Estimates, from a fitted model

Each compound, then its ML-estimated band-gap energy [eV]
InGaAu0.03Cu0.97S3.5 = 1.9
Na2NiSnO4 = 3.0
BaLi4(AlO3)2 = 6.4
Ba1.7576Sr0.0544H2.618Br = 3.1
In0.4Cr0.6Se = 0.69
Zn6Si7 = 0.9
YbFe4B3O10 = 2.5
BaSO = 2.5
V3Bi0.9La0.1Pb3O12 = 2.6
Y1.6Dy0.4Na0.3O2.92 = 5.8
Cd0.92Zn0.08Te = 1.6
Ca0.4Pb0.6MgSi2O6 = 5.1
SrHgS2 = 2.2
Cu0.4Ag1.6CdSnS4 = 1.6
Sr2TiPbO6 (space group P2_1/c, no. 14) = 2.4
Na0.39K0.61AsSe2 = 1.9
Rb2CuAu0.1Cl1.9Br2 = 1.8
Cu2GeS2O = 1.8
TbTlSe2 = 1.4
AgSe2 = 0.9
BiSnBS3.98Se0.02 = 1.7
Sr0.87Pb0.13Se = 2.5
Sc0.8In0.2P2H5O7 = 6.2
AlC3NSeSBr5 = 3.0